All values below are estimates from a machine-learned model of what the named method would give, not calculations or measurements. Some random noise has been added.

For Ti2N (relaxed from COD 1100031) on SiGe(001) with the Zn_Si substitutional defect at the interface (remark: an idealized interface), the interfacial dopant segregation energy at the ML-estimated r2SCAN level of theory is -1.2 eV.
When the Mn interstitial sitting between the W film and the Si(001) surface (remark: an idealized interface) is treated with ML-estimated r2SCAN, the minimum segregation energy (interface minus semiconductor interior, at the most favourable site) is about -2.4 eV.
The table lists the ML-estimated r2SCAN segregation energy for the Sb-on-Si substitution located at the Si(111)/Ta5Si3 (relaxed from COD 1528331) boundary (remark: an idealized interface) as -0.10 eV.
When the Tl/SiGe(110) heterointerface hosting the Se_Si substitutional defect (remark: an idealized interface) is treated with ML-estimated r2SCAN, the best-site segregation energy (interface minus semiconductor interior) is about -2.7 eV.
